# Estimates from a network trained on simulations for real and hypothetical materials (not first-principles results)

ML-r²SCAN run on MgTiCr (P4/nmm) finished: Drude plasma energy ħΩ_p = 3.04 eV
ML-r²SCAN run on triclinic CaLaCuZn (P-1) finished: Drude plasma energy ħΩ_p = 2.52 eV
ML-r²SCAN run on tetragonal Tb5Pt4PdAl15 (I4mm) finished: Drude plasma energy ħΩ_p = 3.93 eV
ML-r²SCAN run on La5Sn4 (C2/m) finished: Drude plasma energy ħΩ_p = 1.63 eV
ML-r²SCAN run on orthorhombic YMgPt2Ga4 (Amm2) finished: Drude plasma energy ħΩ_p = 4.83 eV
ML-r²SCAN run on tetragonal Ag12GaSn3 (P4/mmm) finished: Drude plasma energy ħΩ_p = 6.94 eV
ML-r²SCAN run on trigonal Mg3Ti3Zn10Ni5Sn (P31m) finished: Drude plasma energy ħΩ_p = 2.67 eV
ML-r²SCAN run on monoclinic Pd8AlP2 (C2/m) finished: Drude plasma energy ħΩ_p = 4.22 eV
ML-r²SCAN run on orthorhombic Zr2IrPt (Amm2) finished: Drude plasma energy ħΩ_p = 4.33 eV
ML-r2SCAN+rVV10 run on Sc5Bi4Te (I4/m) finished: Drude plasma energy ħΩ_p = 3.09 eV
ML-r²SCAN run on cubic Tb2CoW3 (Fd-3m) finished: Drude plasma energy ħΩ_p = 2.83 eV
ML-r2SCAN, from the Fermi surface run on hexagonal SrCo3Si2 (P6/mmm) finished: ⟨ħω_p⟩ = 3.95 eV
ML-r²SCAN run on Hf2MnB2 (P4/mbm) finished: Drude plasma energy ħΩ_p = 3.00 eV
ML-r2SCAN+rVV10 run on tetragonal Ba2Au3ZnBi4 (P-4m2) finished: Drude plasma energy ħΩ_p = 3.98 eV
ML-r²SCAN run on triclinic SrAu6Ag3 (P1) finished: Drude plasma energy ħΩ_p = 4.62 eV
ML-r²SCAN run on tetragonal SrCaGdLuSi2O (P4/mbm) finished: Drude plasma energy ħΩ_p = 1.03 eV
ML-r²SCAN run on rhombohedral CaSc2Co9 (R-3m) finished: Drude plasma energy ħΩ_p = 3.44 eV
ML-r2SCAN, from the Fermi surface run on trigonal AgV2S4 (P3m1) finished: ⟨ħω_p⟩ = 1.40 eV
ML-r²SCAN run on monoclinic Th2RuCu (P2_1/m) finished: Drude plasma energy ħΩ_p = 4.11 eV
ML-r2SCAN+rVV10 run on monoclinic Ho2Zn5 (P2_1/m) finished: Drude plasma energy ħΩ_p = 3.42 eV
ML-r²SCAN run on Mo6RuV (Pm-3) finished: Drude plasma energy ħΩ_p = 4.70 eV
ML-r²SCAN run on rhombohedral Os7RhSi8 (R3) finished: Drude plasma energy ħΩ_p = 2.14 eV
ML-r²SCAN run on cubic WCr4Ru (F-43m) finished: Drude plasma energy ħΩ_p = 3.89 eV
ML-r2SCAN+U run on tetragonal CuNiPuO6 (P4_2nm) finished: Drude plasma energy ħΩ_p = 0.68 eV
ML-r²SCAN run on orthorhombic Mg5TiPt6 (Immm) finished: Drude plasma energy ħΩ_p = 4.64 eV
ML-r²SCAN run on monoclinic Zr3Ni2PdAu6 (C2/c) finished: Drude plasma energy ħΩ_p = 3.02 eV
ML-r²SCAN run on cubic Th8Au9In7 (F-43m) finished: Drude plasma energy ħΩ_p = 1.56 eV
ML-r²SCAN run on monoclinic Sr2PtSn (P2_1/m) finished: Drude plasma energy ħΩ_p = 1.83 eV
ML-r²SCAN run on orthorhombic Tb2CrWC2N2 (Pnma) finished: Drude plasma energy ħΩ_p = 2.08 eV
ML-r²SCAN run on Ti2CoNiPt4 (P2/m) finished: Drude plasma energy ħΩ_p = 3.09 eV
ML-r²SCAN run on monoclinic Bi2IrO7 (P2_1/c) finished: Drude plasma energy ħΩ_p = 1.27 eV
ML-r²SCAN run on orthorhombic Sr2Mn2SnGe3Rh2 (Pmmn) finished: Drude plasma energy ħΩ_p = 2.58 eV